Learned estimates of DFT results (not simulated directly).

Crystal	Symmetry	Method	σ_abs/V for a small spherical nanoparticle in water at λ = 700–1350 nm [μm²/μm³]
Ba12P6N	Pma2, #28	ML-r²SCAN+rVV10	2.46